Estimated by a model fitted to DFT

* silicon, Al replacing a Si atom next to a Mn interstitial: ML-estimated HSE06 Fermi-level-dependent binding energy at the valence band's top 1.2 eV
* 3C-SiC in F-43m, single Ge atom replacing Si immediately neighbouring Sn substituting for Si: ML-predicted HSE06 neutral binding energy -0.1 eV
* theta-Al2O3, substitutional F on the O sublattice next to Zr on the Al site: surrogate HSE06 binding energy (positive if they attract) (F_O(-1) + Zr_Al(0) → F_O–Zr_Al(-1)) 1.67 eV
* crystalline InGaZnO4, with Ga and Zn ordered in rows, one Ta atom in place of a host In atom directly beside Re on the In sublattice: estimated HSE06 reaction energy gain for Re_In(+1) + Ta_In(+2) → Re_In–Ta_In(+3) -0.36 eV
* monoclinic HfO2, interstitial H paired with an extra, interstitial Ni atom: ML-estimated HSE06 pair binding energy for a Fermi level at the conduction band's bottom 0.05 eV
* α-GaN, oxygen in place of one nitrogen atom next to a Ti_Ga substitution: surrogate HSE06 binding energy in the neutral charge state 0.24 eV
* beta-Ga2O3 in C2/m, complex of a Mo atom occupying a Ga site and Zn replacing a Ga atom: surrogate HSE06 binding energy (positive if they attract) (between neutral defects) 2.68 eV
* zircon, ZrSiO4, Li on Si's site next to Li on Si's site: estimated HSE06 charge-neutral pair binding energy 2.13 eV
* zinc-blende GaAs in F-43m, complex of Cu on the Ga site and a Na atom occupying a Ga site: estimated HSE06 fixed-charge binding energy for Cu_Ga(-2) + Na_Ga(-2) → Cu_Ga–Na_Ga(-4) -1.1 eV
* monoclinic ZrO2, nearest-neighbor pair of an yttrium atom occupying a zirconium site and a Se_O substitution: ML-HSE06 defect-pair binding energy for Se_O(0) + Y_Zr(-1) → Se_O–Y_Zr(-1) 0.13 eV
* 2H-MoS2 in P63/mmc, Mo monovacancy with the Te_S substitutional defect as its nearest neighbour: ML-estimated HSE06 binding energy (positive if they attract) (Fermi level at the conduction band's bottom) 1.16 eV
* hafnon (HfSiO4), F in place of one O atom paired with a Mn interstitial: ML-estimated HSE06 defect-pair binding energy for F_O(+1) + Mn_i(0) → F_O–Mn_i(+1) 0.43 eV
* cubic BN, La on the B sublattice with the Cl_i defect as its nearest neighbour: ML-predicted HSE06 association energy for La_B(+1) + Cl_i(+1) → La_B–Cl_i(+2) 0.35 eV
* hexagonal La2O3, nearest-neighbour configuration of one Al atom in place of a host La atom and Fe occupying one La site: surrogate HSE06 binding energy (positive if they attract) (between neutral defects) 0.16 eV
* wurtzite AlN in P63mc, Sc on the Al site next to a Si_N substitution: ML-HSE06 binding energy (attraction positive) for Sc_Al(0) + Si_N(+5) → Sc_Al–Si_N(+5) 0.74 eV
* β-Si3N4, substitutional Sn on the Si sublattice paired with an extra, interstitial Fe atom: ML-HSE06 complex binding energy, Sn_Si(0) + Fe_i(0) → Sn_Si–Fe_i(0) 0.43 eV
* rock-salt MgO, scandium at a magnesium site beside a S_O substitution: ML-HSE06 complex binding energy with E_F at the valence band's top -1.06 eV